Rough figures, taken from calculations and perturbed at random

Calculations on substitutional Mn on the Ga site in the first coordination shell of P substituting for N in wurtzite GaN with approximate HSE06 yield an energy gain upon Mn_Ga(0) + P_N(0) → Mn_Ga–P_N(0) of 0.6 eV.
Calculations on the nearest-neighbour configuration of the Zr-on-Hf substitution and Ta at a site normally held by Hf in ferroelectric orthorhombic HfO2 with approximate HSE06 yield a fixed-charge binding energy for Ta_Hf(-1) + Zr_Hf(0) → Ta_Hf–Zr_Hf(-1) of 0.31 eV.
With approximate HSE06, we obtain for the nearest-neighbour pair of C at an interstitial site and an interstitial F atom in silicon a binding energy (positive if they attract) (between neutral defects) of 1.75 eV.
Calculations on the 1NN complex of the S-on-C substitution with a single P atom replacing Si in 4H-SiC with approximate HSE06 yield a binding energy for P_Si(+1) + S_C(0) → P_Si–S_C(+1) of 1.04 eV.
Calculations on the F_O-S_O pair in alpha-quartz SiO2 in P3221 with approximate HSE06 (remark: the host may rearrange around F_O–S_O(+2)) yield a reaction energy gain for F_O(+1) + S_O(+1) → F_O–S_O(+2) of -0.83 eV.
With approximate HSE06, we obtain for Sc substituting for Al paired with a N interstitial in w-AlN an energy lowering upon pairing, Sc_Al(0) + N_i(0) → Sc_Al–N_i(0) of 0.51 eV.
Calculations on one Ga atom in place of a host As atom and the C-on-As substitution side by side in zinc-blende GaAs with approximate HSE06 yield a binding energy of the -1 complex of 0.32 eV.
Calculations on the V_Be defect and Li at a site normally held by Be on neighbouring sites in wurtzite BeO with approximate HSE06 (remark: Li_Be–v_Be(+2) can rearrange into a lower defect; the host may rearrange around Li_Be–v_Be(+2); Li_Be–v_Be can rearrange into a lower defect) yield a pair binding energy (Li_Be(+1) + v_Be(+1) → Li_Be–v_Be(+2)) of 0.53 eV.
With approximate HSE06, we obtain for the 1NN complex of an empty O lattice site with the Ta-on-Hf substitution in HfZrO4 in Pc (an ordered alloy) a binding energy of the complex formed via Ta_Hf(+1) + v_O(+2) → Ta_Hf–v_O(+3) of 0 eV.
Calculations on Sn occupying one Ga site directly beside the O monovacancy in InGaZnO4 in P2/m (an ordered alloy) with approximate HSE06 yield an energy gain upon Sn_Ga(+1) + v_O(+2) → Sn_Ga–v_O(+3) of -1.13 eV.
With approximate HSE06, we obtain for Mg occupying one Zr site and one Ge atom in place of a host Zr atom side by side in monoclinic ZrO2 a stabilization energy of the pair in Ge_Zr(0) + Mg_Zr(-2) → Ge_Zr–Mg_Zr(-2) of 0.74 eV.
Calculations on a nearest-neighbor pair of an O vacancy and a Hf_Al substitution in rhombohedral LaAlO3 with approximate HSE06 yield a pair binding energy (Hf_Al(+1) + v_O(0) → Hf_Al–v_O(+1)) of -0.09 eV.
Calculations on a Si_Ge substitution paired with Si substituting for Ge in quartz-type GeO2 with approximate HSE06 yield a binding energy (positive if they attract) (Si_Ge(0) + Si_Ge(0) → Si_Ge–Si_Ge(0)) of 0.31 eV.
Calculations on substitutional boron on the silicon sublattice beside boron replacing a silicon atom in orthorhombic Si2N2O with approximate HSE06 (remark: the host may rearrange around B_Si–B_Si(0)) yield a E_B (neutral) of 1.26 eV.
Calculations on the Al_Ti-V_O complex in rutile (TiO2) with approximate HSE06 (remark: sensitive to the host's soft mode) yield an energy lowering upon pairing, Al_Ti(0) + v_O(+2) → Al_Ti–v_O(+2) of 0.36 eV.
Calculations on the nearest-neighbour pair of the Hf-on-In substitution and one Hf atom in place of a host In atom in bixbyite In2O3 with approximate HSE06 yield a pair binding energy for a Fermi level at mid-gap of -0.34 eV.
With approximate HSE06, we obtain for the Ca_Al-Hf_Al pair in α-Al2O3 in R-3c a defect-pair binding energy for Ca_Al(+1) + Hf_Al(+1) → Ca_Al–Hf_Al(+2) of 0.6 eV.
With approximate HSE06, we obtain for the nearest-neighbour configuration of an extra H atom between lattice sites and a single O atom replacing N in h-BN a binding energy (positive if they attract) (between neutral defects) of 4.64 eV.
Calculations on the S vacancy in the first coordination shell of the P-on-S substitution in molybdenite (MoS2) in P63/mmc with approximate HSE06 yield a fixed-charge binding energy for P_S(-1) + v_S(0) + h⁺ → P_S–v_S(0) of 0.21 eV.
Calculations on Y on La's site next to a vacancy of La in hexagonal La2O3 with approximate HSE06 (remark: the host may rearrange around Y_La–v_La(0); the host may rearrange around v_La(0)) yield a binding energy (positive if they attract) (between neutral defects) of 0.11 eV.
With approximate HSE06, we obtain for substitutional P on the Te site directly beside P occupying one Te site in zinc-blende CdTe in F-43m (remark: a lower state of P_Te–P_Te(+1) may be missing; the host may rearrange around P_Te(+1)) a binding energy (positive if they attract) (P_Te(-1) + P_Te(+1) + h⁺ → P_Te–P_Te(+1)) of 1.12 eV.